compound & space group & case & functional & specific surface energy [J m⁻²] \\
\hline
Ba2Sr3Nb10O30 & P1 & (100) surface & ML-r²SCAN & 0.93 \\